Machine-learning estimates, not calculations

| compound | symmetry | case | functional | result |
|---|---|---|---|---|
| diamond cubic Si | Fd-3m | P on Si's site next to interstitial Cu | ML-estimated HSE06 | binding energy (positive if they attract) (between neutral defects) 0.45 eV |
| anatase (TiO₂) | - | defect pair of substitutional tantalum on the titanium site and substitutional chlorine on the oxygen site | estimated HSE06 | binding energy (positive if they attract) (Cl_O(+7) + Ta_Ti(+1) → Cl_O–Ta_Ti(+8)) -0.8 eV |